B17O21N3 (space group P1) by ML-r2SCAN meta-GGA -> shear modulus 29.0 GPa
orthorhombic CsLiCl2F8 (space group Amm2, #38) by ML-r2SCAN meta-GGA -> low-frequency dielectric constant 5.75
tetragonal Nb2MoTe4(111) surface (space group P4/m, #83) by ML-r2SCAN+rVV10 -> electron work function 4.61 eV
amorphous 91.3SiO2-7.1P2O5-1.6Al2O3 (mol%) by ML-r2SCAN meta-GGA (remark: a learned potential made the glass) -> DC dielectric constant 3.93
tetragonal MgZnSe2 (space group I-42d, #122), zinc-on-selenium antisite defect by ML-DD-RSH-CAM (remark: further charges may be stable) -> ε(0/1-) − E_v 3.41 eV
tetragonal La3AlGe3F4(312) surface (space group P4/mmm, #123) by ML-r2SCAN meta-GGA -> electron work function 3.12 eV
orthorhombic Ta4Mn2Si5 (space group Ibam, #72) by ML-r2SCAN meta-GGA -> bulk modulus B_0 192 GPa
Y3PdAl5 (space group Cmmm) by ML-r2SCAN meta-GGA -> shear modulus 55 GPa